These calculated values have been blurred a little, so none is exact

{"compound": "Li1 O3 Ta1", "space_group": "R3c", "system": "diffusion of interstitial vanadium, rhombohedral, +5 charge state", "method": "approximate HSE06", "remark": "The lowest form's or the saddle's largest moves, in the smaller cell and then in HSE06, add up to over 0.8 Å, so HSE06's value is less sure", "ΔEm for 3D migration [eV]": 3.18}
{"compound": "wurtzite ZnO", "space_group": "P63mc", "system": "1NN complex of the N_O substitutional defect with the F-on-O substitution", "method": "approximate HSE06", "ε(+1/0) above the valence band maximum [eV]": 1.03}
{"compound": "4H-SiC", "system": "first-neighbour pair formed by P substituting for Si and the P_C substitutional defect", "method": "approximate HSE06", "binding energy (positive if they attract) (P_C(+1) + P_Si(+1) → P_C–P_Si(+2)) [eV]": 0.03}
{"compound": "A-type La2O3", "system": "hafnium atom occupying a lanthanum site beside germanium replacing a lanthanum atom", "method": "approximate HSE06", "remark": "the host may rearrange around Ge_La–Hf_La(-2)", "binding energy (positive if they attract) (Ge_La(-3) + Hf_La(+1) → Ge_La–Hf_La(-2)) [eV]": 0.82}
{"compound": "bixbyite In2O3", "space_group": "Ia-3", "system": "Mg_In-Ti_In complex", "method": "approximate HSE06", "pair binding energy at total charge 0 [eV]": 0.75}
{"compound": "wurtzite GaN", "system": "nearest-neighbor pair of a C_N substitution and B at a Ga site", "method": "approximate HSE06", "remark": "B_Ga–C_N(+4) has rearranged away from the named sites; B_Ga–C_N(+3) has rearranged away from the named sites", "ε(+4/+3) − E_V [eV]": -0.18}
{"compound": "wurtzite AlN", "system": "hafnium at an aluminum site next to substitutional hafnium on the aluminum sublattice", "method": "approximate HSE06", "pair binding energy at total charge 0 [eV]": 1.35}
{"compound": "YOF", "system": "La_Y–V_Y pair with charge -3, rhombohedral", "method": "approximate HSE06", "long-range migration barrier (within the (0 0 1) plane) [eV]": 3.28}
{"compound": "β-Si3N4", "system": "Mg on the Si sublattice and a single B atom replacing Si on neighbouring sites", "method": "approximate HSE06", "remark": "the host may rearrange around B_Si–Mg_Si(+1)", "binding energy (attraction positive) for B_Si(0) + Mg_Si(0) + h⁺ → B_Si–Mg_Si(+1) [eV]": 0.66}
{"compound": "α-quartz GeO2", "system": "complex of a vacant Ge site and a single O vacancy at nearest-neighbour separation", "method": "approximate HSE06", "remark": "the host may rearrange around v_Ge–v_O(0); v_Ge–v_O(0) may not be converged; v_Ge–v_O can rearrange into a lower defect; v_Ge can rearrange into a lower defect", "binding energy (positive if they attract) (between neutral defects) [eV]": 3.95}
{"compound": "cubic BN", "system": "vacancy of B next to interstitial H", "method": "approximate HSE06", "0/-1 level, VBM-referenced [eV]": 1.76}
{"compound": "theta-Al2O3", "space_group": "C2/m", "system": "substitutional Ga on the Al sublattice", "method": "approximate HSE06", "remark": "at or just beyond a band edge in HSE06", "(0/-1) level measured from the valence band maximum [eV]": 6.58}
{"compound": "zinc-blende ZnSe", "space_group": "F-43m", "system": "aluminum at a zinc site paired with a hydrogen interstitial", "method": "approximate HSE06", "Fermi-level-dependent binding energy at mid-gap [eV]": 0.1}
{"compound": "cuprite Cu2O", "system": "diffusing Si interstitials [0]", "method": "approximate r2SCAN", "remark": "The search reached its limit of time before it had tried every likely hop, so a lower path is likelier than usual; The lowest form's or the saddle's largest moves, in the smaller cell and then in HSE06, add up to over 0.8 Å, so HSE06's value is less sure", "activation energy for migration (in all three dimensions) [eV]": 1.93}
{"compound": "HfZrO4", "space_group": "Pc", "system": "vacancy of Hf next to interstitial H, an ordered alloy", "method": "approximate HSE06", "remark": "the host may rearrange around v_Hf–H_i(0); v_Hf(0) can rearrange into a lower defect; the host may rearrange around v_Hf(0); v_Hf can rearrange into a lower defect", "binding energy (positive if they attract) (between neutral defects) [eV]": 5.33}
{"compound": "beta-Ga2O3", "system": "complex of Mg substituting for Ga and a Ga atom at an interstitial site", "method": "approximate HSE06", "pair binding energy for a Fermi level at mid-gap [eV]": 1.82}
{"compound": "monoclinic HfO2", "system": "one In atom in place of a host Hf atom with La on the Hf sublattice as its nearest neighbour", "method": "approximate HSE06", "remark": "the host may rearrange around In_Hf–La_Hf(+2); the host may rearrange around In_Hf(+1); the host may rearrange around La_Hf(+1)", "binding energy (positive if they attract) (In_Hf(+1) + La_Hf(+1) → In_Hf–La_Hf(+2)) [eV]": 0.58}
{"compound": "diamond-cubic Ge", "system": "Si on Ge's site next to Si on Ge's site", "method": "approximate HSE06", "equilibrium binding energy at the conduction band's bottom [eV]": -0.16}
{"compound": "alpha-quartz SiO2", "system": "nearest-neighbor pair of a vacant oxygen site and a Mg_Si substitution", "method": "approximate HSE06", "depth of the 0/-1 level below the CBM [eV]": 2.72}
{"compound": "zinc-blende CdTe", "system": "complex of one P atom in place of a host Te atom and substitutional Cl on the Te site at nearest-neighbour separation", "method": "approximate HSE06", "binding energy, neutral complex from neutral partners [eV]": 1.4}
{"compound": "diamond cubic Si", "space_group": "Fd-3m", "system": "substitutional Au on the Si site immediately neighbouring substitutional Sb on the Si site", "method": "approximate HSE06", "remark": "at or just beyond a band edge in HSE06", "-1/-2 level relative to the VBM [eV]": 1.81}
{"compound": "GaAs", "system": "mobile interstitial He in the 0 charge state, zinc-blende", "method": "approximate HSE06", "activation energy for migration (in all three dimensions) [eV]": 0.95}
{"compound": "zinc-blende ZnTe", "system": "Zn vacancy", "method": "approximate HSE06", "thermodynamic charge transition level (0/-1) from the valence band [eV]": 0.07}
{"compound": "CaF2", "space_group": "Fm-3m", "system": "Na on Ca moving with a neighbouring V_Ca, q = -3, fluorite-type", "method": "approximate r2SCAN", "remark": "The guest and the vacancy have formal charges of one sign, so they may repel, and be kept together only by the definition", "migration barrier (in all three dimensions) [eV]": 1.91}
{"compound": "cubic Sc2O3", "system": "Al on Sc's site next to F on O's site", "method": "approximate HSE06", "energy gain upon Al_Sc(0) + F_O(0) → Al_Sc–F_O(0) [eV]": 0.21}
{"compound": "TiO2", "system": "La_Ti–V_Ti pair in the -5 charge state, anatase", "method": "approximate r2SCAN", "rate-limiting migration barrier (along [1 0 0]) [eV]": 1.79}
{"compound": "ZrSiO4", "space_group": "I41/amd", "system": "P on Si's site next to a vacancy of O", "method": "approximate HSE06", "0/-1 ionization level above the VBM [eV]": 5.42}
{"compound": "crystalline InGaZnO4, with Ga and Zn ordered in rows", "system": "Si on Ga's site next to Zn on Ga's site", "method": "approximate HSE06", "pair binding energy (Si_Ga(+1) + Zn_Ga(-1) → Si_Ga–Zn_Ga(0)) [eV]": 0.6}